# Estimates from a network trained on simulations for possibly hypothetical materials (not first-principles results)

ML-r²SCAN and HSE06 run on LiZn5Cr4InTe4Se9 in #2 finished: ion-clamped dielectric constant = 8.6
ML-r²SCAN+rVV10 run on Zn4Sn3GeP8 in I-42d, (116) surface finished: VBM depth below vacuum = 5.41 eV
ML-r²SCAN run on Y8Zn2Fe2Co16Ir5(20-1) surface in #12 finished: work function φ = 3.26 eV
ML-r²SCAN+U run on VCu4B2HO9 in #2 finished: electron band mass = 13.3 m0
ML-HSE run on MgIn2S4 in Fd-3m, Sn on In's site (remark: further charges may be stable) finished: donor level (+/0) above Ev = 2.11 eV
ML-r²SCAN+rVV10 with HSE06 band edges run on hexagonal ZnO(0001)B/rhombohedral Bi2Se3(0001) heterostructure, coincidence cell 2 finished: band offset VBM(ZnO) − VBM(Bi2Se3) = -0.12 eV
ML-r²SCAN with HSE06 band edges run on scandium(III) selenide in #2, Ti_{Se} center (remark: further charges may be stable) finished: donor level (+/0) above Ev = 1.27 eV
ML-r²SCAN, quasi-harmonic to first order run on CaHf(GaO3)2 in #148 finished: mean linear thermal expansion coefficient at room temperature from r2SCAN = 7.1 ×10⁻⁶ K⁻¹
ML-r²SCAN with HSE06 band edges run on CaB2C2 in #140, Ca_{i} center (remark: further charges may be stable) finished: donor level (+/0) above Ev = 0.98 eV
ML-r²SCAN+rVV10 run on C8H12O4S in P21 finished: electron band mass = 5.4 m0
ML-r²SCAN+rVV10 run on H8C14SN6O in #2, 300 K finished: lattice thermal conductivity without isotope scattering = 1.99 W m-1 K-1
ML-r²SCAN run on Y4LiAl5 in #12 finished: shear elastic modulus = 41.0 GPa
ML-r²SCAN+rVV10 run on Ag3OF6 in #36 (remark: without LO-TO splitting) finished: highest phonon wavenumber at q = 0 (without LO–TO splitting) = 915 cm^-1
ML-r²SCAN+rVV10 with HSE06 band edges run on monolayer WS2 on Sb(0001) (remark: this method failed a lab check) finished: ΦBn = 0.40 eV
ML-DD-RSH-CAM run on Ag2CdSiSe2S2 in C2, C on Se's site (remark: further charges may be stable) finished: acceptor level (0/−) above Ev = 1.07 eV
ML-r²SCAN+rVV10 run on amorphous Ba28C46N26 at 2.254 g/cm³ (remark: a learned potential made the glass) finished: modulus of elasticity = 63 GPa
ML-r²SCAN+rVV10 run on tetragonal TiAlN2(001) [rock salt (100)]/cubic LaAlO3(100) stack (remark: this method failed a lab check) finished: separation work = 2.76 J m-2
ML-r²SCAN+rVV10 run on 2L-Ag2IF(H2O) (remark: this method failed a lab check) finished: interfacial work of separation = 0.568 J m-2
ML-r²SCAN+U+rVV10 run on Hf5NbV2Bi2O17 in #2 finished: E_f = -3.04 eV per atom
ML-PBEsol+SOC run on Hf3Nb16Mo21 in #173 finished: electron-phonon resistivity at 300 K = 12.2 micro-ohm cm
ML-r²SCAN run on largely disordered NiSc in contact with a-SiO2 (remark: a learned potential made the glass) finished: work of separation W_sep without relaxation = 3.37 J m-2
ML-HSEsol run on YAlTe3 in #40 finished: estimated VBM–CBM gap = 1.67 eV
ML-r²SCAN run on GdPd2Ge2 in I4/mmm finished: bulk modulus = 122 GPa
ML-HSEsol run on BaGd2Si3O10 in #11 finished: ion-clamped dielectric constant = 3.04